ML estimates for real and hypothetical materials (not simulated directly):

At the ML-r2SCAN with HSE06 band edges level, C incorporated on the O sublattice ($\mathrm{C_{O}}$) in AuGaO$_2$ [R-3m, No. 166] (remark: further charges may be stable) shows an E(+/0) - E$_{VBM}$ of 0.21 eV.
At the ML-r2SCAN+rVV10 with HSE06 band edges level, Sn incorporated on the In sublattice ($\mathrm{Sn_{In}}$) in ordered InAs$_{0.75}$P$_{0.25}$ [Pmm2, No. 25] (remark: further charges may be stable) shows an E(+/0) - E$_{VBM}$ of 0.63 eV.
At the ML-r2SCAN with HSE06 band edges level, a Te self-interstitial ($\mathrm{Te_{i}}$) in Si(TeO$_3$)$_2$ [P2$_1$/c, No. 14] (remark: further charges may be stable) shows an E(+/0) - E$_{VBM}$ of 2.72 eV.
At the ML-DD-RSH-CAM level, Nb incorporated on the Be sublattice ($\mathrm{Nb_{Be}}$) in Ag$_2$BeSnSe$_4$ [I-4, No. 82] (remark: further charges may be stable) shows an E(+/0) - E$_{VBM}$ of 1.46 eV.